## In4As3P [P-43m], Sn on As's site
ML-hybrid DFT (HSE06) results
remark: further charges may be stable
(+1/0) level relative to the valence band maximum: 0.13 eV

## SrZnF4 [I41/a], P on F's site
ML-hybrid DFT (HSE06) results
remark: further charges may be stable
(+1/0) level relative to the valence band maximum: 3.79 eV

## luzonite-type Ga0.75In0.25As, As self-interstitial
ML-hybrid DFT (HSE06) results
remark: further charges may be stable
(+1/0) level relative to the valence band maximum: 0.78 eV

## Sr3Al2N4 [C2/c], Mn on Al's site
ML-hybrid DFT (HSE06) results
remark: further charges may be stable
(+1/0) level relative to the valence band maximum: 1.28 eV

## barium fluorochloride [P4/nmm], Cl vacancy
ML-DD-RSH-CAM results
remark: further charges may be stable
(+1/0) level relative to the valence band maximum: 6.77 eV

## boron thiophosphate [I222], substitutional F on the S site
ML-r2SCAN+rVV10 with HSE06 band edges results
remark: further charges may be stable
(+1/0) level relative to the valence band maximum: 0.98 eV

## Al16GeO34PbZn7 [Pm], O self-interstitial
ML-r2SCAN with HSE06 band edges results
remark: further charges may be stable
(+1/0) level relative to the valence band maximum: 0.50 eV

## zinc tin arsenide [I-42d], As on the Zn site
ML-r2SCAN with HSE06 band edges results
remark: further charges may be stable
(+1/0) level relative to the valence band maximum: 0.72 eV